These calculated values have been blurred a little, so none is exact

Compound; Space group; System; Method; Remark; Result
wurtzite gallium nitride; P6₃mc, No. 186; complex formed by a manganese dopant on a gallium site and a silicon dopant on a gallium site; approximate hybrid DFT (HSE06); -; complex binding energy (energy cost of separating the pair) for neutral defects 2.68 eV
monoclinic hafnium oxide; -; complex formed by a fluorine dopant on an oxygen site and a sulfur dopant on an oxygen site; approximate hybrid DFT (HSE06); a level of F_O–S_O may be missing; complex binding energy (energy cost of separating the pair) for F_{O}• + S_{O}•• → (F_{O}–S_{O})••• -0.17 eV
hafnium silicate; I4₁/amd, No. 141; hafnium monovacancy; approximate hybrid DFT (HSE06); the host may rearrange around v_Hf(+1); (+/0) level relative to the valence band maximum 0.93 eV
α-alumina; R-3c, No. 167; complex formed by a gallium dopant on an aluminum site and an aluminum monovacancy; approximate hybrid DFT (HSE06); Ga_Al–v_Al can rearrange into a lower defect; (−/2−) level relative to the valence band maximum 1.8 eV
hexagonal La2O3; P-3m1; F on O's site next to Zr on La's site; approximate hybrid DFT (HSE06); a level of F_O–Zr_La(-2) may be missing; (−/2−) level's depth below the conduction band minimum 0 eV
α-quartz germanium dioxide; -; complex formed by a hafnium dopant on a germanium site and an oxygen monovacancy; approximate hybrid DFT (HSE06); -; complex binding energy (energy cost of separating the pair) for neutral defects -1.09 eV
zinc-blende gallium arsenide; F-43m, No. 216; complex formed by a carbon dopant on an arsenic site and a silicon dopant on an arsenic site; approximate hybrid DFT (HSE06); -; complex binding energy (energy cost of separating the pair) for Fermi level in the middle of the gap -0.21 eV
ZrO2; P21/c; N migration by the vacancy mechanism, monoclinic, on O's site, paired with a vacancy of O, charge +1; approximate DFT (r2SCAN); -; migration barrier in the (1 0 0) plane 2 eV
bixbyite In2O3; Ia-3; C on O's site next to Mg on In's site; approximate hybrid DFT (HSE06); "C_O–Mg_In(+5) may not be converged; C_O(+6) may not be converged; the host may rearrange around Mg_In(+1)"; complex binding energy (energy cost of separating the pair) for Fermi level at the host's own trapped hole's level 2.85 eV
zinc-blende boron nitride; -; arsenic interstitial migration, charge state +5; approximate DFT (r2SCAN); In r2SCAN a form with the displaced host atom further from the guest, or the host further rearranged, lies up to 1.0 eV below the lowest compact form; migration barrier in all three dimensions 7.7 eV
ordered Hf₀.₅Zr₀.₅O₂; Pc, No. 7; complex formed by a nitrogen dopant on an oxygen site and a tantalum dopant on a hafnium site, chemically ordered alloy; approximate hybrid DFT (HSE06); -; complex binding energy (energy cost of separating the pair) for N_{O}••• + Ta_{Hf}• → (N_{O}–Ta_{Hf})•••• -0.31 eV
fcc nickel; -; vanadium–vacancy pair moving on the nickel sublattice; approximate DFT (r2SCAN); -; migration barrier in all three dimensions 1.41 eV
wurtzite aluminum nitride; -; complex formed by a carbon dopant on a nitrogen site and an aluminum monovacancy; approximate hybrid DFT (HSE06); "C_N–v_Al(+2) can rearrange into a lower defect; C_N–v_Al(+2) may not be converged; C_N–v_Al can rearrange into a lower defect"; (2+/2−) level's depth below the conduction band minimum 2.74 eV
beta-Si3N4; P63/m; P on Si's site next to interstitial H; approximate hybrid DFT (HSE06); -; complex binding energy (energy cost of separating the pair) for P_{Si}′ + Hᵢ′ → (P_{Si}–Hᵢ)′′ 1.26 eV
4H-silicon carbide; -; complex formed by carbon on the silicon site and the oxygen interstitial; approximate hybrid DFT (HSE06); "C_Si–O_i(+1) can rearrange into a lower defect; C_Si–O_i can rearrange into a lower defect"; (+/0) level relative to the valence band maximum 0.99 eV
Si; Fd-3m; Ti migration by the interstitial mechanism, diamond-cubic, charge 0, unpaired electrons: 2; approximate DFT (r2SCAN); -; migration barrier in all three dimensions 2.22 eV
alpha-quartz silica; P3₂21, No. 154; complex formed by a magnesium dopant on a silicon site and a magnesium dopant on a silicon site; approximate hybrid DFT (HSE06); "Mg_Si–Mg_Si(-3) may not be converged; Mg_Si–Mg_Si can rearrange into a lower defect"; complex binding energy (energy cost of separating the pair) for Mg_{Si}′′ + Mg_{Si}′ → (Mg_{Si}–Mg_{Si})′′′ -0.07 eV
TiC; Fm-3m; Ga migration by the vacancy mechanism, rock-salt, on Ti's site, paired with a vacancy of Ti; approximate DFT (r2SCAN); "The search reached its limit of time before it had tried every likely hop, so a lower path is likelier than usual; In r2SCAN the search met a form with two or more host atoms on other elements' sites, 3.9 eV under the path's top; The C atoms round a vacancy of Ti can bond to each other in many ways, of which a search meets only some"; migration barrier in all three dimensions 7.19 eV
disilicon dinitride oxide; Cmc2₁, No. 36; complex formed by a boron dopant on a silicon site and a phosphorus dopant on a silicon site; approximate hybrid DFT (HSE06); -; complex binding energy (energy cost of separating the pair) for neutral defects 5.08 eV
diamond-cubic germanium; -; complex formed by a substitutional indium dopant and the fluorine interstitial; approximate hybrid DFT (HSE06); -; complex binding energy (energy cost of separating the pair) for In_{Ge}′ + Fᵢ• → (In_{Ge}–Fᵢ)× 0.38 eV
beta-Ga2O3; C2/m; Ge on Ga's site next to interstitial O; approximate hybrid DFT (HSE06); -; complex binding energy (energy cost of separating the pair) for Ge_{Ga}• + Oᵢ′′ → (Ge_{Ga}–Oᵢ)′ 1.43 eV
anatase TiO2; I41/amd; N on O's site next to N on O's site; approximate hybrid DFT (HSE06); a level of N_O–N_O may be missing; complex binding energy (energy cost of separating the pair) for neutral defects 1.43 eV
2H-tungsten disulfide; P6₃/mmc, No. 194; complex formed by a nitrogen dopant on a sulfur site and a sulfur monovacancy; approximate hybrid DFT (HSE06); -; complex binding energy (energy cost of separating the pair) for N_{S}× + V_{S}× + h⁺ → (N_{S}–V_{S})• 0.64 eV
zinc-blende aluminum arsenide; -; beryllium interstitial migration, charge state +2; approximate hybrid DFT (HSE06); -; migration barrier in all three dimensions 1.32 eV
cubic indium phosphide; F-43m, No. 216; complex formed by a silicon dopant on an indium site and a phosphorus monovacancy; approximate hybrid DFT (HSE06); at or just beyond a band edge in HSE06; (0/−) level relative to the valence band maximum 1.03 eV
bromellite (beryllium oxide); -; complex formed by a lithium dopant on a beryllium site and a beryllium monovacancy; approximate hybrid DFT (HSE06); "Li_Be–v_Be(+2) can rearrange into a lower defect; the host may rearrange around Li_Be–v_Be(+2); Li_Be–v_Be can rearrange into a lower defect"; complex binding energy (energy cost of separating the pair) for Li_{Be}• + V_{Be}• → (Li_{Be}–V_{Be})•• 0.85 eV